Estimated by a model fitted to DFT

Task: estimate the ML-predicted HSE06 result for the K_Mg-Li_i complex in rock-salt MgO (remark: shallow levels aren't counted).
Answer: +1/0 level below the conduction band minimum 6.12 eV

Q: What does surrogate HSE06 give for one Co atom in an interstitial position in the first coordination shell of the Ti-on-Hf substitution in monoclinic HfO2 [P21/c] (remark: shallow levels aren't counted)?
A: The +3/+2 thermodynamic level below the CBM is 4.23 eV.

Task: estimate the estimated HSE06 result for a single Pd atom replacing C and a single K atom replacing Si side by side in 4H-SiC (remark: shallow levels aren't counted).
Answer: +3/+2 thermodynamic level below the CBM 2.83 eV

Q: What does ML-HSE06 give for an interstitial Fe atom with Sr at a site normally held by Si as its nearest neighbour in diamond cubic Si [Fd-3m] (remark: shallow levels aren't counted)?
A: The ε(0/-1) measured down from the conduction band edge is 0.25 eV.

Task: estimate the surrogate HSE06 result for an interstitial Cl atom next to the Be-on-Ga substitution in β-Ga2O3 (remark: shallow levels aren't counted).
Answer: 0/-1 level below the conduction band minimum 0.78 eV

Task: estimate the ML-HSE06 result for phosphorus substituting for arsenic next to titanium on the gallium site in ZB GaAs (remark: shallow levels aren't counted).
Answer: depth of the +1/0 level below the CBM 0.76 eV

Q: What does ML-HSE06 give for a complex of interstitial N and interstitial Ni at nearest-neighbour separation in alpha-GaN (remark: shallow levels aren't counted)?
A: The CBM-referenced depth of ε(0/-1) is 0.62 eV.

Task: estimate the estimated HSE06 result for a complex of a vacancy on the N site and interstitial F in BN [F-43m] (remark: shallow levels aren't counted).
Answer: depth of the +1/0 level below the CBM 3.73 eV

Task: estimate the estimated HSE06 result for As on N's site next to C on Si's site in beta-Si3N4 [P63/m] (remark: shallow levels aren't counted).
Answer: distance of the +2/+1 level below the conduction band 4.68 eV

Q: What does surrogate HSE06 give for silicon in place of one tin atom beside iron at a tin site in rutile SnO2 (remark: shallow levels aren't counted)?
A: The +1/0 level below the conduction band minimum is 1.74 eV.

Task: estimate the estimated HSE06 result for one Cr atom in an interstitial position with interstitial O as its nearest neighbour in Ge-I (remark: shallow levels aren't counted).
Answer: transition level below conduction band (+2/+1) 0.6 eV

Task: estimate the surrogate HSE06 result for the 1NN complex of Mg substituting for Ge with the Sn_Ge substitutional defect in rutile GeO2 (remark: shallow levels aren't counted).
Answer: energy of the +1/0 transition below the conduction band bottom 3.55 eV

Q: What does ML-HSE06 give for a complex of a La_Hf substitution and substitutional Sc on the Zr sublattice in HfZrO4 [Pc] (an ordered alloy) (remark: shallow levels aren't counted)?
A: The 0/-2 transition level relative to the CBM (downward) is 4.32 eV.

Q: What does surrogate HSE06 give for the first-neighbour pair formed by Ti substituting for Al and the Si-on-N substitution in wurtzite AlN [P63mc] (remark: shallow levels aren't counted)?
A: The +3/+2 thermodynamic level below the CBM is 4.9 eV.